Estimated by a model fitted to DFT

cubic platinum diphosphide (100)/tetragonal AlGaAs2(100) [zincblende (110)] interface / surrogate r2SCAN+rVV10 / separation work: 1.65 J/m2
tetragonal Nb3Si(100)/α-Po(100) interface / surrogate r2SCAN+rVV10 / separation work: 2.06 J/m2